These calculated values have been blurred a little, so none is exact.

As for Ni alloyed with Mn (T = 750 K), the free energy of grain boundary segregation with approximate r²SCAN comes out at -0.26 eV.
Modelling Ag alloyed with Pd (T = 450 K) with approximate r²SCAN, one finds that the free energy of grain boundary segregation is 0.02 eV.
Density functional theory with approximate r²SCAN puts the free energy of grain boundary segregation for Ir alloyed with Sr (T = 750 K) at about -2.46 eV.
With approximate r²SCAN, the free energy of grain boundary segregation for Ir alloyed with Sr (T = 750 K) is about -2.45 eV.
For Ni alloyed with B (T = 500 K), the approximate r²SCAN free energy of grain boundary segregation is about -1.54 eV.
In approximate r²SCAN, the free energy of grain boundary segregation associated with Ir alloyed with Ag (T = 850 K) is -0.9 eV.
Checked the approximate r²SCAN free energy of grain boundary segregation for Ir in W at 600 K and got about -1.8 eV.
